Output of a DFT surrogate for possibly hypothetical materials (not calculations):

With ML-r2SCAN+rVV10, we obtain for a film of GeS2(001) on Sn(100) (remark: this method failed a lab check) a work of separation of 0.32 J m⁻².
With ML-r2SCAN meta-GGA, we obtain for a (100)-oriented K2ZrCl4F2 surface in C2/m (from the bulk band edges) an ionization energy of 6.93 eV.
With ML-DFT (PBEsol), we obtain for the (010) surface of La3SiN in Pnma a workfunction of 2.50 eV.
With ML-r2SCAN meta-GGA, we obtain for crystalline W3ZrC4 on amorphous Al2O3 (remark: a learned potential made the glass; this method failed a lab check) an EWF of 3.97 eV.
With an ML model of a learned potential, we obtain for glassy Ga0.61Ta0.35Sc0.04O1.85 a specific mass of 5.42 g/cm3.
Calculations on a (010)-oriented K21Rb3As8S32 surface in Pmn2_1 with ML-r2SCAN+rVV10 yield an ionization energy of 4.08 eV.
With ML-r2SCAN+rVV10 with HSE06 band edges, we obtain for the Se_I defect in HgBe3I8 in Cc (remark: further charges may be stable) a donor level (+/0) above Ev of 0.62 eV.
Calculations on a-Al2O3 covered by Mg3Ba, interfacial oxygen 4.5 nm⁻² with ML-r2SCAN meta-GGA (remark: a learned potential made the glass) yield an unrelaxed work of adhesion of 2.25 J m⁻².
With ML-r2SCAN+D3, we obtain for glassy Si0.08Sb0.12Te0.64S0.16 (remark: a learned potential made the glass) an estimated electronic gap not counting tail states of 1.07 eV.
With ML-HSE06 hybrid DFT, we obtain for Rb3MoF7 in Cm an estimated band gap of 3.16 eV.
With ML-r2SCAN+rVV10, we obtain for a film of AlInP2(100) [zincblende (110)] on K2PtCl4(001) (remark: this method failed a lab check) a work of separation of 0.16 J m⁻².
Calculations on Mo3Os on BAs(110) with ML-r2SCAN meta-GGA yield an interfacial energy γ of 1.57 J m⁻².
Calculations on Rb6V5O3F16 in Imma (at 300 K) with ML-r2SCAN+U+rVV10 yield a lattice thermal conductivity without isotope scattering of 1.24 W/(m·K).
With an ML model of a dielectric-dependent hybrid + spin-orbit coupling, we obtain for the K0.5Na0.5SbO3–PbSnO3 heterointerface on a (001) LaGa0.25In0.75O3 substrate (remark: this method failed a lab check) a conduction band lineup (PbSnO3 measured from K0.5Na0.5SbO3) of 2.05 eV.
Calculations on ScInMoO6 in C2/m with ML-r2SCAN meta-GGA yield an effective mass of electrons of 1.49 m0.
With ML-r2SCAN+rVV10, we obtain for amorphous S92Y8 oxide (remark: a learned potential made the glass) a modulus of elasticity of 43.3 GPa.
Calculations on GeS in P6_3mc with ML-r2SCAN+rVV10 yield a bulk elastic modulus of 25.9 GPa.
With ML-HSE06 + spin-orbit coupling, we obtain for the HgMgS (18.75% Hg)–Si0.65625Ge0.21875Sn0.125 heterointerface on a (001) In0.25Al0.75P substrate (remark: this method failed a lab check) a valence band lineup (Hg0.1875Mg0.8125S measured from Si0.65625Ge0.21875Sn0.125) of -2.09 eV.
With ML-r2SCAN meta-GGA, we obtain for the Co–As exchange defect in CoCuAs in P4/nmm (charge: 0) a site-exchange energy for two neighboring atoms of 2.82 eV.
With ML-r2SCAN+rVV10, we obtain for monolayer PtTe2 on CoSi2(110) a rigid work of separation of 1.15 J m⁻².
With ML-r2SCAN+rVV10, we obtain for Cs2S5 in Cc (at 300 K) a lattice thermal conductivity without isotope scattering of 0.43 W/(m·K).
With ML-r2SCAN meta-GGA, we obtain for Cu2SnO2F4 in Pbcn an estimated band gap of 1.36 eV.
With ML-r2SCAN meta-GGA, we obtain for Ba7CoPd3Au in P2_1 an estimated band gap of 0.00 eV.
Calculations on the (10-2) surface of Cs2C2O5 in P21/c (from the bulk band edges) with ML-r2SCAN meta-GGA yield an ionization energy of 5.09 eV.